Machine-learning estimates, not calculations

Im-3m molybdenum(100)/C2/m barium bismuthate (001)
functional: estimated r2SCAN+rVV10
remark: this method failed a lab check: work of separation
ideal work of separation (W_sep): 3.32 J m⁻²

Fm-3m aluminum(100)/Fm-3m dysprosium dihydride (110)
functional: estimated r2SCAN+rVV10
ideal work of separation (W_sep): 1.28 J m⁻²